Surrogate-model predictions

[ML-DFT-HSE06] 4H-SiC [P6₃mc], barium-for-silicon substitution paired with a vanadium-for-silicon substitution: binding energy for (Ba(Si)-vanadium(Si))× formed from Ba(Si)× + vanadium(Si)× (> 0 is attractive) = 1.06 eV
[ML-DFT-HSE06] monoclinic HfO₂ [P2₁/c], lanthanum-for-hafnium substitution paired with a cobalt interstitial: binding energy for E_F = E_v + E_g/2 (> 0 is attractive) = 0.66 eV